ML-r2SCAN gives MnCu₃ [P6₃/mmc] a Re(ε) at 633 nm of -5.

ML-r2SCAN predicts that Ca₃Li₆(AsO₄)₈ [P1] has an average volume per atom of 13 Å^3/atom.